Task: estimate the ML-PBEsol result for Y₅Sm₂Rh (001) (space group P2₁/m, no. 11).
Answer: surface energy γ 0.99 J/m^2

Task: estimate the ML-r²SCAN+rVV10 result for La₇AlSb₄P₄ (111̄) (space group Pm, no. 6).
Answer: surface energy γ 0.85 J/m^2

Task: estimate the ML-PBEsol result for the (10-10) surface of NiPt (space group P-6m2).
Answer: surface energy γ 2.04 J/m^2

Task: estimate the ML-r2SCAN result for CsGa₂P₅O₁₆ (111) (space group Pc, no. 7).
Answer: surface energy γ 0.85 J/m^2

Q: What does ML-r2SCAN give for LiNb₁₃O₃₃ (113̄) (space group C2/m, no. 12)?
A: The surface energy γ is 0.88 J/m^2.

Task: estimate the ML-r2SCAN result for TiV₅N₃ (010) (space group Cm, no. 8).
Answer: surface energy γ 2.78 J/m^2

Task: estimate the ML-r2SCAN result for Mg₁₁Hg₄ZnTe₁₆ (101) (space group I4̄2m, no. 121).
Answer: surface energy γ 0.36 J/m^2

Q: What does ML-r2SCAN give for NbSiP (112) (space group P4/nmm, no. 129)?
A: The surface energy γ is 1.90 J/m^2.

Task: estimate the ML-r2SCAN result for V₆Au₇Sn₆ (130) (space group C222, no. 21).
Answer: surface energy γ 1.14 J/m^2

Task: estimate the ML-r2SCAN result for CsRbGeO₃ (010) (space group Cm, no. 8).
Answer: surface energy γ 0.35 J/m^2

Q: What does ML-r²SCAN+rVV10 give for the (10-12) surface of Sn2GeSe3 (space group P3m1)?
A: The surface energy γ is 0.35 J/m^2.

Q: What does ML-r²SCAN+rVV10 give for ZnAc₂Se₂S₂ (100) (space group F4̄3m, no. 216)?
A: The surface energy γ is 0.62 J/m^2.

Q: What does ML-r2SCAN give for La₂RuGe₃ (111) (space group Fmmm, no. 69)?
A: The surface energy γ is 0.98 J/m^2.

Q: What does ML-r²SCAN+D4 give for Ca₄SeS₃ (112) (space group P4/mmm, no. 123)?
A: The surface energy γ is 0.63 J/m^2.

Task: estimate the ML-r²SCAN+rVV10 result for BaAgBi₄Sb₄Se₄ (0001) (space group P3̄m1, no. 164).
Answer: surface energy γ 0.33 J/m^2

Q: What does ML-r2SCAN give for Y₆Co₂Pd (100) (space group Immm, no. 71)?
A: The surface energy γ is 1.08 J/m^2.